Estimates, from a fitted model

Columns: ML-estimated optical dielectric constant; ML-estimated energy gap [eV]; ML-estimated static relative permittivity
Cs3HgI5, 3.4 3.07 6.7
MgNa2Sn3S8, 5.2 2.21 11.2
Al<sub>0.7</sub>In<sub>0.3</sub>N, 4.7 3.69 9.9
RbFe(SeO<sub>4</sub>)<sub>2</sub>, 3.3 2.45 8.5
Bi<sub>2</sub>CuIrO<sub>6</sub>, 9 0.85 25.1
Al<sub>0.9</sub>In<sub>0.1</sub>N, 4.3 4.96 9.7
Cs<sub>3</sub>KZnBr<sub>6</sub>, 2.7 5.43 6.0
KMn<sub>0.05</sub>Zn<sub>0.95</sub>F<sub>3</sub>, 2.1 6.66 8.5
Ag<sub>2</sub>WCl<sub>8</sub>, 4.0 2.45 7.0
Sr3Ge2O7, 3.1 4.79 9.9
Dy<sub>2</sub>Zr<sub>2</sub>O<sub>7</sub> (Fd-3m), 4.2 4.77 35.2
Mg0.32Nb1.68Pb1.83O6.39, 5.7 3.54 84
cadmium nitride (Cd<sub>3</sub>N<sub>2</sub>), 10 0.41 18.9
V<sub>4</sub>Sn<sub>0.2</sub>Ge<sub>0.8</sub>S<sub>8</sub>, 12 0.35 13.4
RbSbTeO6, 3.3 2.92 9.7
RbSrCeO3, 3.4 3.17 16.8
Li<sub>2</sub>Ni(MoO<sub>4</sub>)<sub>2</sub>, 4.1 2.58 10.4
SiZn<sub>3</sub>O<sub>5</sub>, 3.0 4.84 7.4
W<sub>2</sub>CS<sub>4</sub>, 11 1.45 12.2
Hf<sub>0.71</sub>Y<sub>0.29</sub>O<sub>1.9</sub>, 4.2 5.24 19.0
Ba<sub>2</sub>Ge<sub>0.1</sub>Si<sub>0.9</sub> (Pnma), 17 0.65 29.6
Sm<sub>2</sub>ZnO<sub>4</sub>, 4.0 4.31 15.4
Sn<sub>3</sub>P<sub>4</sub>, 15 0.87 23.7